# Learned estimates of DFT results for real and hypothetical materials (not simulated directly)

[ML-r2SCAN] Pt7Si (Fm-3m), (111) surface: r2SCAN-calculated adsorption energy E_ads for OOH = 3.34 eV
[ML-r2SCAN] ordered K2.5Rb1.5AuI3O10 (Pm, #6): mh = 5.0 m₀
[ML-HSE06 + SOC] GaAs1−xPx (x = 0.125)/Al0.6875Ga0.3125As0.8125Sb0.1875 interface grown on InP(110) (remark: this method failed a lab check): electron barrier from GaAs0.875P0.125 into Al0.6875Ga0.3125As0.8125Sb0.1875 = 0.73 eV
[ML-HSE06 + SOC] In0.25Al0.125Ga0.625As/InxGa1−xP (x = 0.125) interface grown on GaP(001) (remark: this method failed a lab check): electron barrier from In0.25Al0.125Ga0.625As into In0.125Ga0.875P = 0.27 eV
[ML-r2SCAN] Ti4VZn5 (P4/mmm, #123) (remark: without LO-TO splitting): highest phonon wavenumber at q = 0 (without LO–TO splitting) = 284 1/cm
[ML-r2SCAN] Sr6FeIr (P-31c): heat of formation = 0.01 eV per atom
[ML-r2SCAN] amorphous Ti43Se42Pb15 oxide (remark: a learned potential made the glass): total dielectric constant (electronic + ionic) = 18.8
[ML-r2SCAN+rVV10 with HSE06 band edges] monoclinic InGa3N4(010) [wurtzite (11-20)]/tetragonal Cu2CdSiTe4(001) heterointerface: hole barrier from InGa3N4 into Cu2CdSiTe4 = -0.89 eV
[ML-r2SCAN with hybrid band edges] BTmO3/1L-MoS2 stack (remark: a learned potential made the glass; this method failed a lab check; 4f levels left out): CBO (BTmO3 relative to MoS2) = 3.24 eV
[ML-r2SCAN] Th2FeB12C5 (P-42m, #111): bulk modulus B0 = 238 GPa
[ML-r2SCAN] glassy Zn/Sn-doped Ga2O3 (9 cation % Zn and 5 cation % Sn) (remark: a learned potential made the glass): total dielectric constant (electronic + ionic) = 11.6
[ML-r2SCAN+rVV10] GeYPS (C2, #5), (10-1) surface plane: E_surf = 0.78 J/m^2